crystal	space group	case	method	remark	result
Be(0001) on NaTaO3(120) (orthorhombic perovskite structure)	-	-	ML-r2SCAN+rVV10 with HSE06 band edges	-	electron barrier 0.12 eV
In3AsSe3	Cm	I on Se's site	ML-DFT-HSE06	further charges may be stable	transition level above valence band (+1/0) 0.86 eV
thallium monoselenide (110) [I4/mcm] on Bi2Te2Se(0001) [R-3m]	-	-	ML-r2SCAN+rVV10 with HSE06 band edges	-	valence offset (film less substrate) 0.79 eV
Ba3Ca7	C2/m	(10-1) surface	ML-DFT-r2SCAN	-	work function 2.56 eV
Ca4As2O	I4/mmm	(101) surface, from the bulk band edges	ML-DFT-HSE06	-	ionization energy 2.94 eV
Si0.46875Ge0.53125/Si0.4375Ge0.5625 on Si0.25Ge0.75(001)	-	-	ML-HSE06 + SOC	this method failed a lab check	electron barrier from the first layer into the second 0.03 eV
KPrTe2(0001) [R-3m] covered by Ba2OTe(001) [P4/nmm]	-	-	ML-r2SCAN+rVV10	this method failed a lab check	work of separation 0.28 J/m²
Y6Pd20B13	P-6	-	ML-DFT-r2SCAN	-	shear modulus 64 GPa